Rough figures, taken from calculations and perturbed at random

formula, symmetry, system, theory, remark, result
cubic GaSb (gallium antimonide), #216, "migration of the Zr interstitial, zinc-blende, 1+ charge state, unpaired electrons: 3", approximate r²SCAN, "If the spin changes on the way, to 1 unpaired electrons, the barrier in r2SCAN could be as low as 1.47 eV", Em (3D) 2.44 eV
hexagonal SiC (silicon carbide), #186, "migration of the O interstitial, 4H, neutral charge state", approximate r²SCAN, -, migration barrier in the (0 0 1) plane 3.01 eV
cubic AlAs (aluminum arsenide), #216, "migration of the Si interstitial, zinc-blende, neutral charge state", approximate HSE, "At the highest saddle the closed shell isn't the lowest electronic state; If the spin changes on the way, to 2 unpaired electrons, the barrier in r2SCAN could be as low as 0.52 eV", Em (3D) 0.64 eV
hexagonal ZnO (zinc(II) oxide), #186, "migration of the B interstitial, wurtzite, 3+ charge state", approximate r²SCAN, -, migration barrier in the (0 0 1) plane 1.43 eV
hexagonal WS2 (tungsten disulphide), #194, "migration of the Pd interstitial, bulk 2H, neutral charge state", approximate r²SCAN, -, migration barrier in the (0 0 1) plane 0.55 eV
rhombohedral LaAlO3 (LAO), #167, "migration of the Cl interstitial, rhombohedral, 1+ charge state", approximate r²SCAN, -, Em (3D) 1.43 eV
Ni, Fm-3m, "vanadium migration by the vacancy mechanism, fcc, on Ni's site, paired with a vacancy of Ni", approximate r²SCAN, -, Em (3D) 0.82 eV
orthorhombic YF3 (yttrium trifluoride), #62, "migration of the Pt interstitial, orthorhombic, 2+ charge state", approximate HSE, -, migration barrier along [0 1 0] 1.89 eV